formula  theory  electron Schottky barrier [eV]
Ru(0001) on Ca-ended CaZrO3(010) (orthorhombic perovskite structure)  ML-r²SCAN+rVV10 with HSE06 band edges  2.07
Mg(0001)/ZnF2(110) (rutile structure)  ML-r²SCAN+rVV10 with HSE06 band edges  0.60
Zn(0001)/BeAl2O4(101) (olivine structure)  ML-r²SCAN+rVV10 with HSE06 band edges  4.16
CuPd(110)/Si2N2O(110) (sinoite structure)  ML-r²SCAN+rVV10 with HSE06 band edges  4.46
Cd(0001)/BaWO4(101) (scheelite structure)  ML-r²SCAN+rVV10 with HSE06 band edges  2.48
Nb(110)/Zr-terminated SrZrO3(010) (orthorhombic perovskite structure)  ML-r²SCAN+rVV10 with HSE06 band edges  1.31
Ta(110)/Si3N4(10−10) (α-silicon nitride structure)  ML-r²SCAN+rVV10 with HSE06 band edges  3.43
Co(0001)/LaScO3(100) (orthorhombic perovskite structure)  ML-r²SCAN+rVV10 with HSE06 band edges  2.24
V(110)/Al2SiO5(101) (andalusite structure)  ML-r²SCAN+rVV10 with HSE06 band edges  2.44
Ru(0001) on ZrO2-ended BaZrO3(001) (cubic perovskite structure)  ML-r²SCAN+rVV10 with HSE06 band edges  1.79
V(110) on LiYF4(112) (scheelite structure)  ML-r²SCAN+rVV10 with HSE06 band edges  3.50
CuPd(110)/BaF2(111) (fluorite structure)  ML-r²SCAN+rVV10 with HSE06 band edges  3.82
Na(110)/BaWO4(101) (scheelite structure)  ML-r²SCAN+rVV10 with HSE06 band edges  1.02
Mo(110)/YVO4(100) (zircon structure)  ML-r²SCAN+rVV10 with HSE06 band edges  0.36
Ir(001)/Ga2O3(010) (β-gallia structure)  ML-r²SCAN+rVV10 with HSE06 band edges  1.25
Ir(001)/CaO(110) (rock salt structure)  ML-r²SCAN+rVV10 with HSE06 band edges  2.49
Pd(001)/MgSiN2(010) (β-NaFeO2 structure)  ML-r²SCAN+rVV10 with HSE06 band edges  3.39
Pt3Sn(111) on PbO(001) (litharge structure)  ML-r²SCAN+rVV10 with HSE06 band edges  0.88
Cr(110)/CeO2(111) (fluorite structure)  ML-r²SCAN+rVV10 with HSE06 band edges  0.61
Cu(111)/InTaO4(010) (wolframite structure)  ML-r²SCAN+rVV10 with HSE06 band edges  1.98
Pt3Sn(111)/BaO(001) (rock salt structure)  ML-r²SCAN+rVV10 with HSE06 band edges  1.70
Sb(0001)/YVO4(100) (zircon structure)  ML-r²SCAN+rVV10 with HSE06 band edges  0.39
Cu(111) on CdF2(111) (fluorite structure)  ML-r²SCAN+rVV10 with HSE06 band edges  0.60
Sc(0001)/LaScO3(100) (orthorhombic perovskite structure)  ML-r²SCAN+rVV10 with HSE06 band edges  1.14
Re(0001)/HfO2(210) (polar orthorhombic hafnia structure)  ML-r²SCAN+rVV10 with HSE06 band edges  2.53
Be(0001) on Li-ended LiAlO2(101) (γ-LiAlO2 structure)  ML-r²SCAN+rVV10 with HSE06 band edges  3.25
CuPd(110)/Al-terminated LiAlO2(101) (γ-LiAlO2 structure)  ML-r²SCAN+rVV10 with HSE06 band edges  3.56
Sb(0001)/SrO(001) (rock salt structure)  ML-r²SCAN+rVV10 with HSE06 band edges  3.51
Rh(001)/Li-terminated LiAlO2(101) (γ-LiAlO2 structure)  ML-r²SCAN+rVV10 with HSE06 band edges  2.84
Cu3Au(111) on Si-ended La2SiO5(010) (X1 oxyorthosilicate structure)  ML-r²SCAN+rVV10 with HSE06 band edges  2.47
Zr(0001) on LaScO3(100) (orthorhombic perovskite structure)  ML-r²SCAN+rVV10 with HSE06 band edges  1.30
Ag(001)/YF3(111) (β-YF3 structure)  ML-r²SCAN+rVV10 with HSE06 band edges  4.05